Estimates for ideal, clean interfaces

Task: estimate the estimated r2SCAN+rVV10 result for monoclinic HfO2(111) covered by Pt3Ge2(001) (remark: this method failed a lab check: work of separation).
Answer: W_sep 0.81 J m⁻²

Q: What does estimated r2SCAN+rVV10 give for NdOCl(001) covered by AgIn5Se8(001)?
A: The W_sep is 0.35 J m⁻².

Task: estimate the estimated r2SCAN+rVV10 result for CaPtF6(01-12) covered by Ta2B(101) (remark: this method failed a lab check: work of separation).
Answer: W_sep 4.37 J m⁻²

Q: What does estimated r2SCAN+rVV10 give for ZnSe(110) covered by ZrSi2(021) (remark: this method failed a lab check: work of separation)?
A: The W_sep is 0.75 J m⁻².

Task: estimate the estimated r2SCAN+rVV10 result for ScB2(11-20) covered by Nb5N6(10-10).
Answer: W_sep 3.85 J m⁻²

Task: estimate the estimated r2SCAN+rVV10 result for Pm-3m Ni3Ge(100) on Pm-3m ScPt(110).
Answer: W_sep 3.94 J m⁻²

Task: estimate the estimated r2SCAN+rVV10 result for InF3(01-12) covered by Nb4AlC3(0001) (remark: this method failed a lab check: work of separation).
Answer: W_sep 2.17 J m⁻²

Q: What does estimated r2SCAN+rVV10 give for TiO2(112) (I41/amd) covered by SrHg(110) (remark: this method failed a lab check: work of separation)?
A: The W_sep is 1.16 J m⁻².

Q: What does estimated r2SCAN+rVV10 give for P-3m1 HfTe2(0001) on Pm-3m Ba3SnO(111)?
A: The W_sep is 1.2 J m⁻².

Q: What does estimated r2SCAN+rVV10 give for Hf(0001) on Pd2Si(0001) (Fe2P structure) (remark: this method has passed no lab check, and failed one on pairs that react)?
A: The W_sep is 4 J m⁻².

Task: estimate the estimated r2SCAN+rVV10 result for the Os(0001)–YTaO4(010) interface (remark: this method failed a lab check: a work of adhesion's change between two substrates).
Answer: W_sep 0.88 J m⁻²

Q: What does estimated r2SCAN+rVV10 give for Ba2ZnO3(010) covered by V2AlC(0001) (remark: this method failed a lab check: work of separation)?
A: The W_sep is 1.17 J m⁻².

Q: What does estimated r2SCAN+rVV10 give for Fd-3m LaRh2(100) on Pm-3m YbIn(110)?
A: The W_sep is 2.64 J m⁻².

Q: What does estimated r2SCAN+rVV10 give for cubic CdSe(110) covered by Ru2B3(10-10) (remark: this method failed a lab check: work of separation)?
A: The W_sep is 1.42 J m⁻².

Q: What does estimated r2SCAN+rVV10 give for trigonal SiO2(10-10) covered by Ru2Si(010) (remark: this method failed a lab check: work of separation)?
A: The W_sep is 2.41 J m⁻².

Q: What does estimated r2SCAN+rVV10 give for LaMg2(110) covered by ZrW2(110)?
A: The W_sep is 3.29 J m⁻².

Q: What does estimated r2SCAN+rVV10 give for TlBr(110) covered by PbClF(001)?
A: The W_sep is 0.28 J m⁻².

Q: What does estimated r2SCAN+rVV10 give for BeTe(111)B covered by BaCl2(001)?
A: The W_sep is 0.58 J m⁻².

Task: estimate the estimated r2SCAN+rVV10 result for Ca3WO6(001) covered by FeB(001) (remark: this method failed a lab check: work of separation).
Answer: W_sep 1.79 J m⁻²

Task: estimate the estimated r2SCAN+rVV10 result for Fm-3m DyH2(111) on Fm-3m Pb(110).
Answer: W_sep 1 J m⁻²

Task: estimate the estimated r2SCAN+rVV10 result for P6/mmm FeSn(0001) on C2/c ZnSiO3(100) (remark: this method failed a lab check: work of separation).
Answer: W_sep 1.47 J m⁻²

Q: What does estimated r2SCAN+rVV10 give for Pm-3m LaSn3(110) on Cmcm FeAl6(111)?
A: The W_sep is 1.57 J m⁻².

Task: estimate the estimated r2SCAN+rVV10 result for ThSe2(100) covered by tetragonal PbTiO3(100).
Answer: W_sep 0.45 J m⁻²

Q: What does estimated r2SCAN+rVV10 give for Bi2GeO5(100) covered by hexagonal Co(10-10) (remark: this method failed a lab check: work of separation)?
A: The W_sep is 1.86 J m⁻².